Properties predicted by machine learning for materials that may not exist (not calculations).

ML-r²SCAN run on Ba2Pb3Al5P5 [P-6m2] finished: C_abs/V of a small sphere in water (700–1350 nm) = 2.4 μm²/μm³
ML-r²SCAN run on In5Ru4Pd [P4/mmm, No. 123] finished: C_abs/V of a small sphere in water (700–1350 nm) = 7.9 μm²/μm³
ML-r²SCAN run on Si3Pt7Ag2 [R-3m, No. 166] finished: C_abs/V of a small sphere in water (700–1350 nm) = 4.5 μm²/μm³
ML-r²SCAN run on Ni7Rh2Cu2 [P-1] finished: C_abs/V of a small sphere in water (700–1350 nm) = 3.1 μm²/μm³
ML-r²SCAN run on BaMg9Pt2 [I41/amd, No. 141] finished: C_abs/V of a small sphere in water (700–1350 nm) = 3.8 μm²/μm³
ML-r²SCAN run on Sc4Co2CuSn [R-3m] finished: C_abs/V of a small sphere in water (700–1350 nm) = 7.1 μm²/μm³
ML-r²SCAN run on TbNiGe [Pnma, No. 62] finished: C_abs/V of a small sphere in water (700–1350 nm) = 7.0 μm²/μm³
ML-r²SCAN run on Sr16InAg3Sn3Au [I4/mmm, No. 139] finished: C_abs/V of a small sphere in water (700–1350 nm) = 7.3 μm²/μm³
ML-r²SCAN run on HoAl [Cmcm, No. 63] finished: C_abs/V of a small sphere in water (700–1350 nm) = 5.7 μm²/μm³
ML-r²SCAN run on AgPt2BP [I4mm] finished: C_abs/V of a small sphere in water (700–1350 nm) = 5.8 μm²/μm³
ML-r²SCAN run on Sr2YAg3 [P4/mmm] finished: C_abs/V of a small sphere in water (700–1350 nm) = 10 μm²/μm³
ML-r²SCAN run on SrNi4Si4 [P42/nmc, No. 137] finished: C_abs/V of a small sphere in water (700–1350 nm) = 5.5 μm²/μm³
ML-r²SCAN run on TiTa3Ni2 [Fmm2, No. 42] finished: C_abs/V of a small sphere in water (700–1350 nm) = 3.7 μm²/μm³
ML-r²SCAN run on Hf2NiInCu2Al2 [P-4m2, No. 115] finished: C_abs/V of a small sphere in water (700–1350 nm) = 5.4 μm²/μm³
ML-r²SCAN run on NbPd2Cu2 [C2/m] finished: C_abs/V of a small sphere in water (700–1350 nm) = 3.3 μm²/μm³
ML-r²SCAN run on Ba3Mg2Pd4 [C2/m] finished: C_abs/V of a small sphere in water (700–1350 nm) = 8.1 μm²/μm³
ML-r²SCAN run on Ra5Rh2Ir [Pbam, No. 55] finished: C_abs/V of a small sphere in water (700–1350 nm) = 6.0 μm²/μm³
ML-r²SCAN run on LaZn2Ga2Cu2 [P-1] finished: C_abs/V of a small sphere in water (700–1350 nm) = 4.8 μm²/μm³
ML-r²SCAN run on CaP2Ge [P4/nmm, No. 129] finished: C_abs/V of a small sphere in water (700–1350 nm) = 4.6 μm²/μm³
ML-r²SCAN run on Al5Zn3Cu5Pt3 [P-1, No. 2] finished: C_abs/V of a small sphere in water (700–1350 nm) = 3.9 μm²/μm³
ML-r²SCAN run on SrCa3Nb [Pm-3m] finished: C_abs/V of a small sphere in water (700–1350 nm) = 8.4 μm²/μm³
ML-r²SCAN run on Mo3CrAl2C2 [P-3m1, No. 164] finished: C_abs/V of a small sphere in water (700–1350 nm) = 5.6 μm²/μm³
ML-r²SCAN run on BaRhBRu [Pmm2, No. 25] finished: C_abs/V of a small sphere in water (700–1350 nm) = 7.1 μm²/μm³
ML-r²SCAN run on Sr2NiSi [P21/m, No. 11] finished: C_abs/V of a small sphere in water (700–1350 nm) = 6.8 μm²/μm³
ML-r²SCAN run on NbCu2Rh4Au [Pm, No. 6] finished: C_abs/V of a small sphere in water (700–1350 nm) = 3.4 μm²/μm³
ML-r²SCAN run on Sc4HfRu5 [P4/mmm] finished: C_abs/V of a small sphere in water (700–1350 nm) = 11 μm²/μm³
ML-r²SCAN run on Rh5Al4Sn [P4/mmm, No. 123] finished: C_abs/V of a small sphere in water (700–1350 nm) = 6.4 μm²/μm³
ML-r²SCAN run on LiInNi3B [P4mm] finished: C_abs/V of a small sphere in water (700–1350 nm) = 6.0 μm²/μm³
ML-r²SCAN run on Pt4Mn3Rh [P4/mmm, No. 123] finished: C_abs/V of a small sphere in water (700–1350 nm) = 3.6 μm²/μm³
ML-r²SCAN run on La3RuBi [Pnma] finished: C_abs/V of a small sphere in water (700–1350 nm) = 5.5 μm²/μm³
ML-r²SCAN run on Hf2MgNi4Ge3 [P-4m2, No. 115] finished: C_abs/V of a small sphere in water (700–1350 nm) = 6.9 μm²/μm³
ML-r²SCAN run on La4In3Pt2 [P-3m1, No. 164] finished: C_abs/V of a small sphere in water (700–1350 nm) = 5.0 μm²/μm³